formula  functional  remark  work of separation per unit area [J/m²]
olivine-type Ca$_{2}$GeO$_{4}$(010)/cubic Rb$_{2}$O(110) interface, fit 3  ML-r2SCAN+rVV10  this method failed a lab check  1.1